Estimates from a network trained on simulations for materials that may not exist.

Formula & Method & Remark & Electron barrier [eV] \\
\hline
a-Ge$_{0.9}$Hf$_{0.1}$O$_{1.22}$N$_{0.52}$ on top of ML MoTe$_2$ & ML-r2SCAN with hybrid band edges & a learned potential made the glass; this method failed a lab check & 0.13 \\
a-Si$_{0.6}$Nb$_{0.4}$O$_{2.2}$ on top of Ge$_7$Sn & ML-r2SCAN with hybrid band edges & a learned potential made the glass; this method failed a lab check & 2.18 \\
a-Nb$_{0.5}$Ho$_{0.5}$O$_{1.22}$N$_{0.52}$ on top of GaN & ML-r2SCAN with hybrid band edges & a learned potential made the glass; this method failed a lab check; 4f levels left out & 0.51 \\
a-Ni$_2$Nb$_2$O$_7$ on top of GaN & ML-r2SCAN with hybrid band edges & a learned potential made the glass; this method failed a lab check & 1.04 \\
a-Si$_{0.7}$Lu$_{0.3}$O$_{1.13}$N$_{0.48}$ on top of Ge & ML-r2SCAN with hybrid band edges & a learned potential made the glass; this method failed a lab check & 3.25 \\
a-Zr$_{0.6}$Al$_{0.4}$O$_{1.54}$N$_{0.17}$ on top of ML WSe$_2$ & ML-r2SCAN with hybrid band edges & a learned potential made the glass; this method failed a lab check & 1.15 \\
a-Tm$_{0.6}$Ga$_{0.4}$O$_{0.91}$N$_{0.39}$ on top of ML MoS$_2$ & ML-r2SCAN with hybrid band edges & a learned potential made the glass; this method failed a lab check; 4f levels left out & 2.11 \\
a-Ca$_{0.7}$Si$_{0.3}$O$_{0.95}$P$_{0.24}$ on top of GaN & ML-r2SCAN with hybrid band edges & a learned potential made the glass; this method failed a lab check & 1.80 \\